# Predictions of a model fitted to DFT for real and hypothetical materials (not calculations)

Cd2O6SbTl (R3), cadmium on the antimony site by ML-DD-RSH-CAM (remark: further charges may be stable) -> (0/+) charge transition level above the VBM 1.1 eV
Al0.0625Ga0.9375P/Al0.3125Ga0.6875As on GaAs(001) by ML-HSE06 + SOC (remark: this method failed a lab check) -> valence band lineup (first layer measured from the second layer) -0.1 eV
CuSe7SiTb3 (P63), vanadium-for-copper substitution by ML-DD-RSH-CAM (remark: further charges may be stable; 4f levels left out) -> (0/+) charge transition level above the VBM 2.2 eV
As4Cd2Si (Pnma) by ML-DFT (r2SCAN) -> effective mass of electrons 0.3 mₑ
GaRu electrode on amorphous Al2O3 by ML-DFT (r2SCAN) (remark: a learned potential made the glass) -> unrelaxed Wad 0.8 J m⁻²
BiLa4S2Se (P2/m) by ML-DFT (r2SCAN) -> formation energy -2.1 eV per atom
amorphous Mo0.09Si0.44P0.47 (density 2.285 g/cm³) by ML-r2SCAN+rVV10 (remark: a learned potential made the glass) -> elastic modulus (E) 100 GPa
CdIn2S4 (I-4) by ML-r2SCAN+rVV10 -> κL (avg., isotopically pure, 300 K, r2SCAN-BTE) 5 W/(m·K)
Ba5NPd (C2/c) by ML-DFT (r2SCAN) -> plasma frequency ωp 1.4 eV
amorphous tantalum silicon scandium oxynitride (Si/(Ta+Si+Sc) = 0.33, Sc/(Ta+Si+Sc) = 0.25, N/(N+O) = 0.38) by ML-hybrid DFT (HSE06) (remark: a learned potential made the glass) -> estimated electronic gap counting tail states 3.5 eV
(001) Ca2CoO4 surface (P21/c) by an ML model of the study of adsorption in HSE06 (starting from r2SCAN's structures) -> E_ads of NH3 (HSE06) -1.0 eV
(100) KSbO2(IrO4)·H2O surface (P21/c) by ML-DFT (r2SCAN) -> ionization potential 5.1 eV
monoclinic Mg3P2O8 (011) on trigonal HfS2 (0001) by ML-r2SCAN+rVV10 (remark: this method failed a lab check) -> work of separation 0.2 J m⁻²
CPd2Ta2 (P-3m1), one tantalum and one carbon atom with their lattice sites swapped, charge: 0 by ML-DFT (r2SCAN) -> energy required to interchange two atoms on nearby lattice sites 6.1 eV
YCu5 on InAs(001) by ML-DFT (r2SCAN) -> interfacial energy σ 0.0 J m⁻²
HRe3S4 (C2/m), temp. 300 K by ML-DFT (r2SCAN) -> isotopically pure lattice thermal conductivity 9 W/(m·K)
amorphous Mo84Hf16 oxide by ML-r2SCAN+rVV10 (remark: a learned potential made the glass) -> elastic modulus (E) 47 GPa
C3H4KN3OS3 (P-1) by ML-r2SCAN+rVV10 -> hole mass 6 mₑ
monolayer MoTe2 on Sc(10-10) by ML-r2SCAN+rVV10 with HSE06 band edges (remark: this method failed a lab check) -> n-type SBH 0.8 eV
WSi2 on AlGaAs2(110) by ML-DFT (r2SCAN) -> interfacial energy σ 2.0 J m⁻²
Hf (0001) on a Ta2O5 (100) substrate by ML-r2SCAN+rVV10 with HSE06 band edges -> n-type SBH 0.7 eV
amorphous Al27Ge27Si26Hf20 oxide by ML-r2SCAN with HSE06's shift (remark: a learned potential made the glass; this method failed a lab check) -> estimated Tauc gap 5.4 eV
NiAl (110) on an YAlO3 (001) substrate by ML-r2SCAN+rVV10 (remark: this method failed a lab check) -> work of separation 1.5 J m⁻²
Na2SiO3 (Cmc21) by ML-DFT-PBEsol -> shear elastic modulus 33 GPa
(100) MnO8TeTl2 surface (Cmmm) by ML-r2SCAN+U -> surface energy per unit area 0.8 J m⁻²
Nb (Im-3m), isolated La solute atom by ML-DFT (r2SCAN) -> heat of solution ΔH_sol from the pure element 2.0 eV
AuAl2 on Si(111), with segregated Zr by ML-r2SCAN with HSE06 band edges (remark: this method failed a lab check) -> n-type SBH 0.5 eV
CaO3Zr (Pnma), yttrium-for-calcium substitution by ML-DD-RSH-CAM (remark: further charges may be stable) -> (0/+) charge transition level above the VBM 6.5 eV
Fe2RbS3 (Cmcm), temp. 300 K by ML-DFT (r2SCAN) -> isotopically pure lattice thermal conductivity 1.5 W/(m·K)
Er2(Zn2O4)(HAsO3)2·4H2O (P-1) by ML-DFT (r2SCAN) -> static εr 8
H2NbO3Sc (Pna21) by ML-DFT (r2SCAN) (remark: without LO-TO splitting) -> maximum zone-center phonon frequency (no LO-TO splitting) 2008 cm^-1
NiO3Zr (Cmcm) by ML-DFT (r2SCAN) -> static εr 28